# Properties predicted by machine learning for materials that may not exist (not first-principles results)

| Crystal | Method | Remark | Conduction band offset of the second layer with respect to the first layer [eV] |
|---|---|---|---|
| Zn0.875Mg0.125Se/Hg0.625Zn0.375S on GaAs(001) | ML-HSE06+SOC | this method failed a lab check | -1.3 |